Machine-learning estimates, not calculations

At the ML-r2SCAN+rVV10 level, C2/m Al2O3(100) on P-3m1 BaMg2P2(0001) shows a work of separation W_sep of 0.5 J/m2.

According to ML-r2SCAN+rVV10, hexagonal CaIn2P2(10-10) grown on cubic rubidium auride (110) has a work of separation W_sep of 0.69 J/m2.

According to ML-r2SCAN+rVV10, tetragonal zirconium trialuminide (101) grown on tetragonal Ca4As2O(101) (remark: this method failed a lab check: work of separation) has a work of separation W_sep of 1.49 J/m2.

According to ML-r2SCAN+rVV10, body-centered cubic potassium(111) grown on tetragonal Cr5B3(112) has a work of separation W_sep of 1.53 J/m2.

According to ML-r2SCAN+rVV10, I4/mcm TiSb2(101) on P63/m Nb3Te4(10-10) has a work of separation W_sep of 1.28 J/m2.

According to ML-r2SCAN+rVV10, P42/mnm GeO2(100) on Pnma GaO2H(100) has a work of separation W_sep of 2.02 J/m2.

At the ML-r2SCAN+rVV10 level, Pm-3m Cu3Au(110) on Fm-3m Co(111) shows a work of separation W_sep of 2.99 J/m2.

At the ML-r2SCAN+rVV10 level, trigonal Ni2In3(0001) grown on hexagonal tungsten disulfide (0001) (remark: this method failed a lab check: work of separation) shows a work of separation W_sep of 0.46 J/m2.

According to ML-r2SCAN+rVV10, pyrite-type palladium diantimonide (100) grown on cubic niobium carbide (100) has a work of separation W_sep of 1.14 J/m2.

According to ML-r2SCAN+rVV10, B2 thorium monotelluride (111) grown on half-Heusler yttrium platinum antimonide (100) (remark: this method failed a lab check: work of separation) has a work of separation W_sep of 2.11 J/m2.

According to ML-r2SCAN+rVV10, cubic thorium dioxide (110) grown on monoclinic lanthanum tantalate (100) has a work of separation W_sep of 2.28 J/m2.

According to ML-r2SCAN+rVV10, B2 TbZn(100) grown on tetragonal zinc germanium arsenide (100) (remark: this method failed a lab check: work of separation) has a work of separation W_sep of 2.73 J/m2.

At the ML-r2SCAN+rVV10 level, hexagonal magnesium(0001) grown on cubic zinc telluride (111)B (remark: this method failed a lab check: work of separation) shows a work of separation W_sep of 0.62 J/m2.

At the ML-r2SCAN+rVV10 level, cubic Laves phase YNi2(111) grown on delafossite PtCoO2(0001) shows a work of separation W_sep of 5.5 J/m2.

At the ML-r2SCAN+rVV10 level, cubic Ta3Al2C(110) grown on tetragonal InGaAs2(100) [zincblende (110)] (remark: this method failed a lab check: work of separation) shows a work of separation W_sep of 2.18 J/m2.

According to ML-r2SCAN+rVV10, fcc copper(110) grown on tetragonal tantalum arsenide (103) has a work of separation W_sep of 2.36 J/m2.

At the ML-r2SCAN+rVV10 level, Pm-3m ScPt3(111) on Fm-3m Cu(111) shows a work of separation W_sep of 3.52 J/m2.

According to ML-r2SCAN+rVV10, rhombohedral trinickel diselenide (01-12) grown on rhombohedral barium titanate (11-20) (remark: this method failed a lab check: work of separation) has a work of separation W_sep of 0.79 J/m2.

According to ML-r2SCAN+rVV10, hexagonal scandium monotelluride (10-10) grown on tetragonal terbium oxytelluride (101) (remark: this method failed a lab check: work of separation) has a work of separation W_sep of 0.76 J/m2.

According to ML-r2SCAN+rVV10, tetragonal Cu2HgGeS4(001) grown on tetragonal AlGaAs2(100) [zincblende (110)] has a work of separation W_sep of 0.59 J/m2.

At the ML-r2SCAN+rVV10 level, tetragonal dimolybdenum nitride (001) grown on cubic tantalum nitride (100) shows a work of separation W_sep of 4.37 J/m2.

According to ML-r2SCAN+rVV10, Fm-3m Th(110) on P63mc CdSe(11-20) (remark: this method failed a lab check: work of separation) has a work of separation W_sep of 1.87 J/m2.

At the ML-r2SCAN+rVV10 level, orthorhombic copper diselenide (001) grown on hexagonal rhenium(0001) shows a work of separation W_sep of 3.17 J/m2.

According to ML-r2SCAN+rVV10, cubic LaNi2(110) grown on hexagonal tantalum diboride (10-11) has a work of separation W_sep of 3.18 J/m2.